Machine-learning estimates, not calculations

formula & theory & remark & ideal work of separation [J/m^2] \\
\hline
Pm-3m TbZn(100) on P6_3/mcm Ti5Si3(10-10) & ML-predicted r2SCAN+rVV10 & - & 3.32 \\
Cmcm ZrTe5(010) on Pm-3m TbMg(100) & ML-predicted r2SCAN+rVV10 & - & 2.35 \\
P6/mmm YCu5(0001) on Cmcm NbB(001) & ML-predicted r2SCAN+rVV10 & - & 3.6 \\
I4/mmm NbGa3(001) on Fd-3m PrPt2(100) & ML-predicted r2SCAN+rVV10 & - & 3.32 \\
Co(0001) on top of TiAl-terminated Ti3AlN(111) & ML-predicted r2SCAN+rVV10 & this method has passed no lab check, and failed one on pairs that react & 4.76 \\
Fm-3m Ir2P(110) on Cmc21 Bi2GeO5(100) & ML-predicted r2SCAN+rVV10 & this method failed a lab check: work of separation & 1.55 \\
R-3m Bi(0001) on P4_32_12 Cu2S(100) & ML-predicted r2SCAN+rVV10 & this method failed a lab check: work of separation & 0.44 \\
Pm-3m ScAl3(100) on Pm-3n V3Sb(110) & ML-predicted r2SCAN+rVV10 & - & 4.37 \\
Pt(001) on Li3PO4(010) (lithiophosphate structure) & ML-predicted r2SCAN+rVV10 & this method failed a lab check: a work of adhesion's change between two substrates & 0.76 \\
Im-3m Fe(110) on Fm-3m PbSe(100) & ML-predicted r2SCAN+rVV10 & this method failed a lab check: work of separation & 1.81 \\
Ag(001) on top of Sr-terminated SrMoO3(001) & ML-predicted r2SCAN+rVV10 & this method has passed no lab check, and failed one on pairs that react & 1.02 \\
Pnma Ru2Si(001) on Pm-3m YMg(100) & ML-predicted r2SCAN+rVV10 & - & 3.46 \\
P6_3/mmc NiSb(10-10) on P4/mmm MnIr(110) & ML-predicted r2SCAN+rVV10 & - & 2.57 \\
Fm-3m Au(111) on R-3m Ba2NF(0001) & ML-predicted r2SCAN+rVV10 & this method failed a lab check: work of separation & 0.89 \\
Pm-3m ScPt3(100) on P63/mmc Zr(0001) & ML-predicted r2SCAN+rVV10 & - & 5.64 \\
Al(001) on top of Ta-terminated tungsten carbide-type TaN(10−12) & ML-predicted r2SCAN+rVV10 & this method has passed no lab check, and failed one on pairs that react & 3.35 \\
P6/mmm MgB2(10-10) on P63/mcm Y5Si3(10-10) & ML-predicted r2SCAN+rVV10 & - & 4.19 \\
Pm-3m CsBr(100) on Fm-3m SrS(100) & ML-predicted r2SCAN+rVV10 & - & 0.29 \\
R-3m Sr2NI(0001) on Ibam Ba2ZnAs2(010) & ML-predicted r2SCAN+rVV10 & - & 0.31 \\
Ibam Ti6Ge5(010) on Fd-3m LaRu2(110) & ML-predicted r2SCAN+rVV10 & - & 3.96 \\
Fm-3m YB12(110) on Fm-3m Na2O(110) & ML-predicted r2SCAN+rVV10 & this method failed a lab check: work of separation & 2.25 \\
P63/mmc NiSb(10-10) on Cmcm SrSn(001) & ML-predicted r2SCAN+rVV10 & - & 1.29 \\
P4/mmm Sr2Nb5O9(001) on Pm-3m YPt3(100) & ML-predicted r2SCAN+rVV10 & - & 2.56 \\
I4/mcm Ba3TiS5(001) on Fd-3m CoAl2O4(110) & ML-predicted r2SCAN+rVV10 & - & 1.4 \\
P6_3/mmc Ti2AlN(0001) on Fd-3m HfW2(110) & ML-predicted r2SCAN+rVV10 & - & 4.46 \\
Pm-3m FeNi3(110) on P4_2/mnm IrO2(100) & ML-predicted r2SCAN+rVV10 & - & 3.42 \\
Im-3m Fe(100) on Pm-3m TbZn(110) & ML-predicted r2SCAN+rVV10 & - & 3.2 \\
I4/mmm Pa(110) on P4/nmm TaMoN(001) & ML-predicted r2SCAN+rVV10 & - & 2.95 \\
Pm-3m NdCd(110) on P6_3/mmc TlInS2(10-12) & ML-predicted r2SCAN+rVV10 & this method failed a lab check: work of separation & 1.79 \\
I4_1/amd YSi2(001) on P6_3/mmc Tc(0001) & ML-predicted r2SCAN+rVV10 & - & 3.97 \\
R-3m CuGaO2(01-12) on R-3m KYS2(10-14) & ML-predicted r2SCAN+rVV10 & - & 0.69 \\
P6_3/mmc AuSn(10-10) on I4/mcm Cr5B3(001) & ML-predicted r2SCAN+rVV10 & - & 3.04 \\